V$_2$TlH$_6$ (space group Fm$\bar{3}$m) was studied in ML-r2SCAN, where its interband contribution to ε$_2$ at 5 eV equals 6.17.
PdIn$_2$Zn$_2$ (space group P4/mbm) was studied in ML-r2SCAN, where its interband contribution to ε$_2$ at 5 eV equals 3.38.